According to ML-r²SCAN with HSE06 band edges, the YRh$_{2}$/H-terminated diamond(110) interface (remark: this method failed a lab check) has an electron barrier height of 3.91 eV.
At the ML-r²SCAN with HSE06 band edges level, the PdSi/GaN(000-1) interface (remark: this method failed a lab check) shows an electron barrier height of 0.78 eV.
According to ML-r²SCAN with HSE06 band edges, Hf5Si3 on ZnS(001) (remark: this method failed a lab check) has an electron barrier height of 0.98 eV.
At the ML-r²SCAN with HSE06 band edges level, the PtAl$_{2}$/BP(001) interface (remark: this method failed a lab check) shows an electron barrier height of 1.28 eV.
According to ML-r²SCAN with HSE06 band edges, the CuS/Si(001) interface, with interfacial Er (remark: this method failed a lab check; 4f levels left out) has an electron barrier height of 0.18 eV.
At the ML-r²SCAN with HSE06 band edges level, the Ir$_{2}$Si/InGaAs$_{2}$(001) interface (remark: this method failed a lab check) shows an electron barrier height of 0.01 eV.
At the ML-r²SCAN with HSE06 band edges level, PtIn2 on Ga2AsSb(001) (remark: this method failed a lab check) shows an electron barrier height of 0.20 eV.
At the ML-r²SCAN with HSE06 band edges level, the RhBi$_{2}$/Ge(110) interface (remark: this method failed a lab check) shows an electron barrier height of 0.63 eV.
At the ML-r²SCAN with HSE06 band edges level, the Cu$_{2}$As/AlGaN$_{2}$(10-10) interface (remark: this method failed a lab check) shows an electron barrier height of 2.00 eV.
According to ML-r²SCAN with HSE06 band edges, Ti2In5 on SiGe(001) (remark: this method failed a lab check) has an electron barrier height of 0.59 eV.
According to ML-r²SCAN with HSE06 band edges, PdGa on AlGaN2(10-10) (remark: this method failed a lab check) has an electron barrier height of 2.09 eV.
At the ML-r²SCAN with HSE06 band edges level, ScRu on ZnTe(001) (remark: this method failed a lab check) shows an electron barrier height of 0.99 eV.
At the ML-r²SCAN with HSE06 band edges level, ScGa3 on AlP(001) (remark: this method failed a lab check) shows an electron barrier height of 0.36 eV.
According to ML-r²SCAN with HSE06 band edges, the AuCu$_{3}$/AlP(001) interface (remark: this method failed a lab check) has an electron barrier height of 0.81 eV.
At the ML-r²SCAN with HSE06 band edges level, the Nb$_{6}$C$_{5}$/AlGaN$_{2}$(0001) interface (remark: this method failed a lab check) shows an electron barrier height of 2.05 eV.
According to ML-r²SCAN with HSE06 band edges, the ScB$_{2}$/InAs(001) interface (remark: this method failed a lab check) has an electron barrier height of -0.45 eV.
According to ML-r²SCAN with HSE06 band edges, the Ca$_{2}$N/GaP(001) interface (remark: this method failed a lab check) has an electron barrier height of 1.00 eV.
According to ML-r²SCAN with HSE06 band edges, the PdCu/CdSe(000-1) interface (remark: this method failed a lab check) has an electron barrier height of 0.14 eV.
At the ML-r²SCAN with HSE06 band edges level, Cu2As on InAs(110) (remark: this method failed a lab check) shows an electron barrier height of -0.39 eV.
At the ML-r²SCAN with HSE06 band edges level, the ZrNi$_{2}$Si$_{2}$/β-Ga$_{2}$O$_{3}$(100) interface (remark: this method failed a lab check) shows an electron barrier height of 0.15 eV.
According to ML-r²SCAN with HSE06 band edges, the Ta$_{5}$B$_{6}$/ZnO(000-1) interface (remark: this method failed a lab check) has an electron barrier height of 0.07 eV.
According to ML-r²SCAN with HSE06 band edges, the α-FeSi$_{2}$/β-Ga$_{2}$O$_{3}$(001) interface (remark: this method failed a lab check) has an electron barrier height of 0.24 eV.
At the ML-r²SCAN with HSE06 band edges level, the Pt/ZnO(0001) interface (remark: this method failed a lab check) shows an electron barrier height of 1.07 eV.
At the ML-r²SCAN with HSE06 band edges level, the Sc$_{3}$FeC$_{4}$/SiGe(110) interface (remark: this method failed a lab check) shows an electron barrier height of 0.59 eV.
According to ML-r²SCAN with HSE06 band edges, the Ni$_{3}$Sb/CdTe(001) interface (remark: this method failed a lab check) has an electron barrier height of 0.40 eV.
According to ML-r²SCAN with HSE06 band edges, the LaSn$_{3}$/ZnSe(110) interface (remark: this method failed a lab check) has an electron barrier height of 0.74 eV.
According to ML-r²SCAN with HSE06 band edges, the Hf$_{2}$Ni/CdS(10-10) interface (remark: this method failed a lab check) has an electron barrier height of 0.02 eV.
According to ML-r²SCAN with HSE06 band edges, Sc on ZnO(0001) (remark: this method failed a lab check) has an electron barrier height of 0.10 eV.
At the ML-r²SCAN with HSE06 band edges level, the NiB/Si(111) interface (remark: this method failed a lab check) shows an electron barrier height of 0.59 eV.
According to ML-r²SCAN with HSE06 band edges, the TaB$_{2}$/SiGe(001) interface (remark: this method failed a lab check) has an electron barrier height of 0.67 eV.
According to ML-r²SCAN with HSE06 band edges, the IrGe/β-Ga$_{2}$O$_{3}$(100) interface (remark: this method failed a lab check) has an electron barrier height of 0.59 eV.
According to ML-r²SCAN with HSE06 band edges, PtSi on H-terminated diamond(110) (remark: this method failed a lab check) has an electron barrier height of 4.91 eV.